These calculated values have been blurred a little, so none is exact.

In this work, the Schottky barrier to the valence band for the NbNi₃/AlGaAs₂(001) contact (remark: this method failed its lab check) at the approximate r2SCAN with HSE06 band edges level is 1.02 eV.
Note on Ti₅Si₃(101̄0)/Bi₄Ge₃O₁₂(110) (remark: this method failed a lab check: a barrier's change between two metals on one substrate): Schottky barrier to the valence band with approximate r2SCAN+rVV10 with HSE06 band edges is about 3.6 eV.
Method: approximate r2SCAN+rVV10 with HSE06 band edges; property: Schottky barrier to the valence band; structure: MnAl(001)/ScAl₃N₄(010) [wurtzite (11-20)] (remark: this method failed a lab check: a barrier's change between two metals on one substrate); value: about 2.91 eV.
For Mo₃Zr/amorphous Al₂O₃ (remark: a learned potential made the glass; doubtful), the Schottky barrier to the valence band expected from approximate r2SCAN with HSE06 band edges is about 4.50 eV.
We report the approximate r2SCAN with HSE06 band edges Schottky barrier to the valence band for the HfMo₂/BP(110) contact (remark: this method failed its lab check) as 1.23 eV.
Question: For Fm-3m HfN(100) on Fddd Sc2S3(001) (remark: this method failed a lab check: a barrier's change between two metals on one substrate), what is the Schottky barrier to the valence band in approximate r2SCAN+rVV10 with HSE06 band edges? Answer: about 2.2 eV.
The Schottky barrier to the valence band for the TaN/O-terminated diamond(110) contact (remark: this method failed its lab check), according to approximate r2SCAN with HSE06 band edges, is 1.58 eV.
System: NbO on GaN(0001) (remark: this method failed its lab check); functional: approximate r2SCAN with HSE06 band edges; Schottky barrier to the valence band: 3.35 eV.
For the Schottky barrier to the valence band for the Mo₃Si/Si(111) contact, with B segregated at the interface (remark: this method failed its lab check), the approximate r2SCAN with HSE06 band edges value is about 0.32 eV.
The approximate r2SCAN+rVV10 with HSE06 band edges data give the Schottky barrier to the valence band for CuAl₂(110)/Nb₂O₅(100) (remark: this method failed a lab check: a barrier's change between two metals on one substrate) as 3.3 eV.
For Tc(0001)/SnSe(100) (Pnma) (remark: this method failed a lab check: a barrier's change between two metals on one substrate), the Schottky barrier to the valence band expected from approximate r2SCAN+rVV10 with HSE06 band edges is 0.24 eV.
With the approximate r2SCAN+rVV10 with HSE06 band edges functional, the Schottky barrier to the valence band for MoC(112̄0)/Ga₇Te₁₀(011̄2) (remark: this method failed a lab check: a barrier's change between two metals on one substrate) works out to 0.90 eV.
Approximate r2SCAN with HSE06 band edges | the Ca₃Au/GaN(101̄0) contact (remark: this method failed its lab check) | Schottky barrier to the valence band | 1.7 eV
The Schottky barrier to the valence band that approximate r2SCAN with HSE06 band edges assigns to Fe₃Lu/amorphous ZrO₂ (remark: a learned potential made the glass; doubtful) is about 4.75 eV.
Going by approximate r2SCAN with HSE06 band edges, the Schottky barrier to the valence band for the NiZn/β-Ga₂O₃(2̄01) contact (remark: this method failed its lab check) should be about 3.80 eV.
With the approximate r2SCAN with HSE06 band edges functional, the Schottky barrier to the valence band for the IrSn/diamond(110) contact (remark: this method failed its lab check) works out to 0.82 eV.
Question: For NbSb₂(201̄)/triclinic HfZrO₄(001) [baddeleyite (001)] (remark: this method failed a lab check: a barrier's change between two metals on one substrate), what is the Schottky barrier to the valence band in approximate r2SCAN+rVV10 with HSE06 band edges? Answer: about 3.43 eV.
Estimated ΔEv (barrier for holes) for amorphous Hf₀.₈Er₀.₂O₁.₉/InP (remark: a learned potential made the glass; this method failed its lab check; 4f levels left out) (approximate r2SCAN with hybrid band edges): about 2.68 eV.
